Estimates from a network trained on simulations for known or invented materials.

[an ML model of a learned potential] glassy S₅₁Si₁₉Te₁₈Ge₁₂: density = 2.7 g/cm³
[an ML model of a learned potential] glassy As₃₁Te₂₇Ge₂₆Si₁₆: density = 4.7 g/cm³
[an ML model of a learned potential] glassy Al₀.₆₈Sc₀.₃₂O₁.₂₉N₀.₁₄: density = 3.3 g/cm³
[an ML model of a learned potential] amorphous As41Ge24Te27Se8: density = 4.9 g/cm³